Estimated by a model fitted to DFT

Calculations on cubic MgAl2O4(110) grown on cubic TiCoSb(110) with ML-r²SCAN+rVV10 yield a work of separation of 2.03 J/m².

Calculations on orthorhombic HfSi(001) grown on orthorhombic Y3Ge4(001) with ML-r²SCAN+rVV10 yield a work of separation of 2.1 J/m².

With ML-r²SCAN+rVV10, we obtain for Pnma SrCaSi(001) on R-3c InF3(10-14) a work of separation of 2.93 J/m².

With ML-r²SCAN+rVV10, we obtain for tetragonal Ni2B(211) grown on rhombohedral RbDyO2(10-14) (remark: this method failed a lab check: work of separation) a work of separation of 1.25 J/m².

Calculations on hexagonal Ho(10-10) grown on tetragonal CuAu(101) with ML-r²SCAN+rVV10 yield a work of separation of 3.23 J/m².

With ML-r²SCAN+rVV10, we obtain for cubic Nb3Ge(100) grown on rhombohedral SbI3(10-11) (remark: this method failed a lab check: work of separation) a work of separation of 2.3 J/m².

Calculations on tetragonal AgGaSe2(110) grown on monoclinic MgMoO4(110) with ML-r²SCAN+rVV10 yield a work of separation of 0.43 J/m².

Calculations on α-V3S(100) grown on rock-salt InTe(110) with ML-r²SCAN+rVV10 yield a work of separation of 2.1 J/m².

Calculations on cubic TmMg(100) grown on fcc Pd(111) with ML-r²SCAN+rVV10 yield a work of separation of 4.51 J/m².

Calculations on tetragonal InGaSb2(112) [zincblende (110)] grown on cubic MgSe2(110) with ML-r²SCAN+rVV10 yield a work of separation of 0.84 J/m².

Calculations on Pnma Ru2Si(010) on P213 FeSi(110) with ML-r²SCAN+rVV10 (remark: this method failed a lab check: work of separation) yield a work of separation of 4.38 J/m².

Calculations on antiperovskite Ti3AlC(100) grown on cubic SiC2N4(100) with ML-r²SCAN+rVV10 (remark: this method failed a lab check: work of separation) yield a work of separation of 2.18 J/m².

Calculations on hexagonal Ti(0001) grown on monoclinic TaON(100) with ML-r²SCAN+rVV10 (remark: this method failed a lab check: work of separation) yield a work of separation of 3.9 J/m².

With ML-r²SCAN+rVV10, we obtain for Fm-3m LiI(100) on P63/mmc BN(0001) a work of separation of 0.25 J/m².

Calculations on Pmmn Cu3Sn(100) on P-31m Ta2N(10-10) with ML-r²SCAN+rVV10 yield a work of separation of 3.13 J/m².

With ML-r²SCAN+rVV10, we obtain for hexagonal Sm(0001) grown on trigonal BaMg2Bi2(10-11) (remark: this method failed a lab check: work of separation) a work of separation of 1.16 J/m².